Machine-learning estimates (not simulated directly).

1. (101)-oriented intermetallic Zr8Zn surface in I4/mmm, tetragonal: ML-RPBE DFT (RPBE) adsorption energy for H* -0.9 eV
2. Ba3In2As4 (barium indium arsenide) in C2/c, monoclinic, (010) facet: an ML model of the study of adsorption in HSE06 (starting from r2SCAN's structures) H2O adsorption energy (HSE06) -0.6 eV
3. (001)-oriented intermetallic Ni3Pd4Sn surface in I4/mmm, tetragonal: ML-RPBE DFT (RPBE) adsorption energy for N* 1.0 eV
4. Be3Ir in P63/mmc, (0001) surface: an ML model of the study of adsorption in HSE06 (starting from r2SCAN's structures) adsorption energy E_ads of S at the HSE06 level -1.9 eV
5. CoSe2 (cobalt diselenide) in Pa-3, cubic, (100) facet: ML-RPBE RPBE adsorption energy of OH 0.8 eV
6. BiFe7O12 in C2/m, (100) surface: ML-RPBE RPBE adsorption energy of OH 0.9 eV
7. (001)-oriented intermetallic HfAg2Ga5 surface in I4/mmm, tetragonal: ML-r²SCAN fluorine adsorption energy calculated with the r²SCAN functional -0.6 eV
8. Ba2Hf6O13 (barium hafnium oxide) in C2/m, monoclinic, (100) facet: ML-r²SCAN fluorine adsorption energy calculated with the r²SCAN functional -3.1 eV
9. TiTbAs (titanium terbium arsenide) in P4/nmm, tetragonal, (001) facet: ML-RPBE DFT (RPBE) adsorption energy for O* -1.8 eV
10. (103)-oriented Ba6RaNi2W3O18 surface in I4/mmm, tetragonal: an ML model of the study of adsorption in HSE06+D4 (starting from r2SCAN's structures) ΔE_O* (HSE06+D4) 2.3 eV
11. CdAl4Sb4S in R3m, (11-20) surface: an ML model of the study of adsorption in HSE06+D4 (starting from r2SCAN's structures) ΔE_H* (HSE06+D4) 0.5 eV
12. Al5N4 (aluminum nitride) in P3m1, trigonal, (10-13) facet: ML-RPBE RPBE adsorption energy of OH -2.0 eV
13. Gd2ZnCu3 in R-3m, (10-11) surface: ML-BEEF-vdW, on RPBE's structures CO adsorption energy (BEEF-vdW) -1.5 eV
14. (112)-oriented intermetallic Mg3Au7 surface in Pmma, orthorhombic: ML-RPBE DFT (RPBE) adsorption energy for H* 0.2 eV
15. Pt4Au5 in I4/mmm, (101) surface: ML-RPBE DFT (RPBE) adsorption energy for O* 1.9 eV
16. Ho17Se24 (holmium selenide) in P1, triclinic, (1-10) facet: ML-RPBE DFT (RPBE) adsorption energy for N* -0.3 eV
17. (0001)-oriented intermetallic Y3Rh2La3 surface in P-62m, hexagonal: ML-RPBE DFT (RPBE) adsorption energy for H* -0.8 eV
18. (001)-oriented intermetallic Ir6ZnGa4Al surface in P-4m2, tetragonal: ML-r²SCAN CO adsorption energy (r2SCAN) -1.9 eV
19. LaScSe3 (lanthanum scandium selenide) in Pnma, orthorhombic, (111) facet: ML-r²SCAN hydrogen adsorption energy calculated with the r²SCAN functional 0.6 eV
20. Ra3YRu2O9 (radium yttrium ruthenium oxide) in P6_3/mmc, hexagonal, (0001) facet: ML-r²SCAN H2O adsorption energy (r2SCAN) -1.2 eV
21. Nb4W5 in Im-3m, (211) surface: an ML model of the study of adsorption in HSE06 (starting from r2SCAN's structures) adsorption energy E_ads of H at the HSE06 level -1.1 eV
22. (110)-oriented intermetallic Pt2MnAl surface in Fm-3m, cubic: ML-r²SCAN OH adsorption energy (r2SCAN) -0.6 eV
23. (103)-oriented intermetallic BaGa5Ag2 surface in Immm, orthorhombic: ML-BEEF-vdW, on RPBE's structures ΔE_ads of O* (DFT, BEEF-vdW) -0.7 eV
24. Pt3Si in Pm-3m, (111) surface: ML-RPBE DFT (RPBE) adsorption energy for H* -0.5 eV